{"compound": "Ca4GeP4", "space_group": "P4_2/nmc", "method": "ML-r2SCAN+rVV10", "electron band mass [m0]": 0.46}
{"compound": "Zr3Nb2Sn3", "space_group": "I4/m", "method": "ML-r2SCAN meta-GGA", "estimated E_gap [eV]": 0.00}